Estimates for ideal, clean interfaces

Q: What does ML-r²SCAN+rVV10 give for monoclinic Ba<sub>3</sub>P<sub>14</sub>(010) on top of tetragonal K<sub>2</sub>PdCl<sub>4</sub>(111)?
A: The work per unit area to separate the interface into two free surfaces is 0.42 J/m².

Task: estimate the ML-r²SCAN+rVV10 result for ζ-Fe2N-type V<sub>2</sub>C(010) on top of CrSi2-type NbGe<sub>2</sub>(0001).
Answer: work per unit area to separate the interface into two free surfaces 4.23 J/m²

Q: What does ML-r²SCAN+rVV10 give for Pm-3m Pd3Sn(111) on P-6m2 WN(10-10)?
A: The work per unit area to separate the interface into two free surfaces is 1.47 J/m².

Q: What does ML-r²SCAN+rVV10 give for tetragonal Sr<sub>4</sub>As<sub>2</sub>O(001) on top of InSe(0001) [P6<sub>3</sub>/mmc]?
A: The work per unit area to separate the interface into two free surfaces is 0.45 J/m².

Q: What does ML-r²SCAN+rVV10 give for orthorhombic Nb<sub>3</sub>B<sub>4</sub>(001) on top of monoclinic Sc<sub>2</sub>Si<sub>2</sub>O<sub>7</sub>(010) (remark: this method failed a lab check: work of separation)?
A: The work per unit area to separate the interface into two free surfaces is 1.82 J/m².

Q: What does ML-r²SCAN+rVV10 give for hexagonal Sr(0001) on top of cubic PbSe(100) (remark: this method failed a lab check: work of separation)?
A: The work per unit area to separate the interface into two free surfaces is 1.41 J/m².

Task: estimate the ML-r²SCAN+rVV10 result for cubic FeCo(110) on top of trigonal HfS<sub>2</sub>(0001) (remark: this method failed a lab check: work of separation).
Answer: work per unit area to separate the interface into two free surfaces 1.32 J/m²

Task: estimate the ML-r²SCAN+rVV10 result for orthorhombic AlInN<sub>2</sub>(010) [wurtzite (10-10)] on top of wurtz-stannite AgCd<sub>2</sub>GaS<sub>4</sub>(110).
Answer: work per unit area to separate the interface into two free surfaces 1.14 J/m²

Q: What does ML-r²SCAN+rVV10 give for P63/m Ti3Se4(11-20) on P-3m1 Ge2As2Te5(0001) (remark: this method failed a lab check: work of separation)?
A: The work per unit area to separate the interface into two free surfaces is 0.19 J/m².

Q: What does ML-r²SCAN+rVV10 give for Na(110) bonded to Pd<sub>2</sub>Si(10−11) (remark: this method has passed no lab check, and failed one on pairs that react)?
A: The reversible work per unit area to separate the interface into two free surfaces is 1.54 J/m².

Task: estimate the ML-r²SCAN+rVV10 result for hexagonal Ru(10-10) on top of rhombohedral Y<sub>2</sub>C(0001).
Answer: work per unit area to separate the interface into two free surfaces 3.83 J/m²

Q: What does ML-r²SCAN+rVV10 give for hexagonal MoP(10-10) on top of cubic CuBr(100) (remark: this method failed a lab check: work of separation)?
A: The work per unit area to separate the interface into two free surfaces is 0.91 J/m².

Task: estimate the ML-r²SCAN+rVV10 result for orthorhombic ZrGe<sub>2</sub>(021) on top of tetragonal PdHg(110).
Answer: work per unit area to separate the interface into two free surfaces 1.87 J/m²

Q: What does ML-r²SCAN+rVV10 give for cubic YPd<sub>3</sub>(111) on top of face-centered cubic Pt(111)?
A: The work per unit area to separate the interface into two free surfaces is 3.72 J/m².

Task: estimate the ML-r²SCAN+rVV10 result for orthorhombic BaPd(010) on top of tetragonal TiAl(101).
Answer: work per unit area to separate the interface into two free surfaces 1.22 J/m²

Task: estimate the ML-r²SCAN+rVV10 result for cubic TbHg(110) on top of B2 TlCl(110) (remark: this method failed a lab check: work of separation).
Answer: work per unit area to separate the interface into two free surfaces 1.3 J/m²